Surrogate-model predictions

compound  functional  remark  interfacial work of separation [J m-2]
interface between Cu(001) and C49-structured TiSi2(111)  ML-r2SCAN+rVV10  this method has passed no lab check, and failed one on pairs that react  2.9
cubic Sc3InN(110) grown on NiAs-type RhTe(10-10)  ML-r2SCAN+rVV10  -  2.2
fcc Au(100) grown on cubic CsF(110)  ML-r2SCAN+rVV10  this method failed a lab check: work of separation  0.4
tetragonal Pt3Ge(211) grown on hexagonal Co(10-10)  ML-r2SCAN+rVV10  -  3.5
cubic Pd3Sn(100) grown on cubic MgS(100)  ML-r2SCAN+rVV10  this method failed a lab check: work of separation  1.4
Ce(111) on KCl(001) (rock salt structure)  ML-r2SCAN+rVV10  this method failed a lab check: a work of adhesion's change between two substrates  0.5
δ-Ni2Si(100) grown on monoclinic CoGe(001)  ML-r2SCAN+rVV10  -  3.9
orthorhombic HfSi(001) grown on hexagonal PrBr3(10-11)  ML-r2SCAN+rVV10  this method failed a lab check: work of separation  0.7